Rough figures, taken from calculations and perturbed at random.

With the approximate PBE0 functional, the transition level above valence band (0/-1) for the point defect Sn_Si in alpha-quartz SiO2 works out to 6.3 eV.
Approximate r2SCAN (Ansatz, on a learned potential's structure, mesh ang: 32) predicts the segregation energy per defect for the second form of the Σ = 27 (115) CSL boundary in iridium with H occupying the compact Ir site to be about -0.98 eV.
Going by approximate PBE0, the transition level above valence band (+1/0) for the point defect Al_Hf in hafnium zirconium oxide (HfZrO4) (Pc, ordered mixed crystal) (remark: the host may rearrange around Al_Hf(+1)) should be about 0.6 eV.
With exchange and correlation described by approximate r²SCAN, the free energy of segregation to grain boundaries for Se-doped Ti at 900 K is about -0.7 eV.
Applied to interfacial As-site P in the In0.25Ga0.75As/GaAs(001) heterostructure (1.56×10¹⁴ cm⁻²), approximate HSE gives the segregation energy (from the interior of GaAs) as 0.01 eV.
Result for a-HfO2 with a CuNi metal gate (remark: a learned potential made the glass; doubtful), approximate r2SCAN with HSE06 band edges level, hole barrier: about 4.02 eV.
For In0.4375Al0.5625P/GaAs0.625P0.375 on GaAs(001), the electron barrier from the first layer into the second at the approximate HSE06 + spin-orbit coupling level of theory is about 0.30 eV.
With approximate r2SCAN+rVV10, the unrelaxed work of separation for monolayer HfS2 on Bi(01-12) is 0.88 J/m².
For the transition level below conduction band (+1/0) of Ga on As's site next to a vacancy of As in zinc-blende GaAs (F-43m) (remark: Ga_As–v_As can rearrange into a lower defect), approximate HSE yields 0.98 eV.
Property: lowest energy found relative to the nearest pair (charge +1, 3.22 Å apart); system: the V_O-Zn_Al associate in corundum (Al2O3); approximate r²SCAN value: 1.0 eV.
For a system consisting of Ir Σ11(113) GB + 2 H_i (sites 1, 2) + O_Ir (loose site) + Si_Ir (tight site) in a ×2 cell, the approximate r²SCAN segregation energy per defect is -1.03 eV.
In the case of the Sc-on-Al or Sc-on-Ga substitutional defect at the interface of AlN on (0001) GaN (2.85×10¹⁴ cm⁻²), the segregation energy (from the interior of AlN) from approximate r²SCAN is 0.12 eV.
In approximate r2SCAN+rVV10 with HSE06 band edges, the valence offset (film less substrate) associated with the rhombohedral Al2O3(01-12)/BaNiO3(11-20) heterojunction is about -0.28 eV.
